# Estimates from a network trained on simulations for possibly hypothetical materials (not simulated directly)

| Compound | Method | Remark | Density [g/cm³] |
|---|---|---|---|
| amorphous Fe–Ta–B–P (73 at.% Fe, 6 at.% Ta, 10 at.% B and 11 at.% P) | ML-r²SCAN | a learned potential made the glass | 8.07 |